Estimates, from a fitted model

Each compound, then its ML-estimated bulk modulus [GPa]
GdPd₂.₈Sr₀.₂B₀.₄₄: 130
Cl₄CoCs₃NO₃: 16
C2/c K2.94LiRb0.06W2S8: 16
Au2Mg: 110
Hf₇HgN₄O₉: 200
Os₃P: 330
P4/nmm SeSnV: 74
Pnma Cs₅EuF₁₀Na₂: 28
Sr3W0.03Mo0.97TaO8.5: 90
R-3m GdMn2O4: 140
Os₀.₆Ru₀.₄N₂: 330
HfNbAlC: 170
GeP₂Sr: 53
AsO₄Rh: 130
I4₁/a EuLi₅Mo₄O₁₆: 60
NNi₂W₃: 370